{"compound": "KYSiS4", "space_group": "No. 2", "method": "ML-r2SCAN", "high-frequency dielectric constant": 4.2}
{"compound": "MgTiTeO6", "space_group": "No. 30", "method": "ML-r2SCAN", "ion-clamped dielectric constant (r²SCAN)": 4.3}
{"compound": "K2MgZn3In2S8", "space_group": "No. 2", "method": "ML-HSEsol", "high-frequency dielectric constant": 4.4}
{"compound": "KYS2", "space_group": "No. 166", "method": "ML-HSE06", "high-frequency dielectric constant": 4.3}
{"compound": "Bi4Ir3O12", "space_group": "I-43d", "method": "ML-r2SCAN", "high-frequency dielectric constant": 12}
{"compound": "La2AgCuO2Te2", "space_group": "No. 115", "method": "ML-r2SCAN", "high-frequency dielectric constant": 7.6}
{"compound": "Li7Al7Si7MoSe29S", "space_group": "No. 2", "method": "ML-r²SCAN and r²SCAN+rVV10", "high-frequency dielectric constant": 5.4}
{"compound": "KAlCr2O8", "space_group": "No. 164", "method": "ML-r²SCANh", "high-frequency dielectric constant": 3.0}
{"compound": "BaReO4Cl", "space_group": "Pmn21", "method": "ML-r2SCAN", "ion-clamped dielectric constant (r²SCAN)": 3.0}
{"compound": "Po16O33", "space_group": "No. 1", "method": "ML-r2SCAN", "ion-clamped dielectric constant (r²SCAN)": 5.7}
{"compound": "ZrMoO5", "space_group": "No. 15", "method": "ML-r2SCAN", "ion-clamped dielectric constant (r²SCAN)": 3.9}
{"compound": "SrCuSi2Se2O12", "space_group": "No. 2", "method": "ML-r²SCAN+U", "high-frequency dielectric constant": 3.2}